Hf3P4 (P-3m1), (10-12) surface by ML-r²SCAN → electron work function 4.55 eV
Na24Ca2In6Pd3Ru (P2), (112) surface by ML-DFT-LDA → electron work function 2.82 eV
HfTi2Nb4Mn (C2/m), (010) surface by ML-r²SCAN → electron work function 4.43 eV
Ge$_6$GaTe$_5$ (C2/m, No. 12), (131) face by ML-r²SCAN+rVV10 → electron work function 4.60 eV
SrLaSb4 (Cmmm), (110) surface by ML-r²SCAN+rVV10 → electron work function 3.85 eV
V$_2$IrGa$_2$ (Pnnm, No. 58), (110) face by ML-r²SCAN → electron work function 4.37 eV
Sr3FePt2Sn3 (P-62m), (10-10) surface by ML-r²SCAN → electron work function 2.54 eV
Nb$_2$Pd$_3$CuAl$_6$ (P-3m1, No. 164), (11-20) face by ML-GGA-PBEsol → electron work function 4.68 eV